Machine-learning estimates, not calculations

monoclinic ZrO2 in P21/c, Ag on Zr's site next to interstitial Cu / ML-estimated HSE06 hybrid DFT (remark: shallow levels aren't counted) / ε(-1/-2) − E_v: 3.19 eV
w-aluminum nitride, vanadium interstitial adjacent to Si substituting for Al / estimated HSE06 hybrid DFT (remark: shallow levels aren't counted) / ε(-1/-2) − E_v: 5.54 eV
α-quartz SiO2 in P3221, As on O's site next to C on Si's site / surrogate HSE06 hybrid DFT (remark: shallow levels aren't counted) / ε(+1/0) − E_v: 3.37 eV
baddeleyite-type hafnium oxide, W substituting for Hf adjacent to Li substituting for Hf / ML-HSE06 hybrid DFT (remark: shallow levels aren't counted) / ε(-3/-4) − E_v: 5.62 eV
4H-silicon carbide, Fe interstitial adjacent to Be substituting for Si / ML-predicted HSE06 hybrid DFT (remark: shallow levels aren't counted) / ε(+1/0) − E_v: 0.53 eV
wurtzite GaN in P63mc, Ta on Ga's site next to interstitial N / estimated HSE06 hybrid DFT (remark: shallow levels aren't counted) / ε(0/-1) − E_v: 3.15 eV
h-BN in P63/mmc, Zn on B's site next to interstitial O / estimated HSE06 hybrid DFT (remark: shallow levels aren't counted) / ε(0/-1) − E_v: 2.17 eV
diamond cubic silicon, substitutional Sn adjacent to substitutional Ag / ML-HSE06 hybrid DFT (remark: shallow levels aren't counted) / ε(0/-1) − E_v: 0.77 eV
diamond (carbon), Na interstitial adjacent to a vacancy / ML-predicted HSE06 hybrid DFT (remark: shallow levels aren't counted) / ε(-1/-2) − E_v: 5.25 eV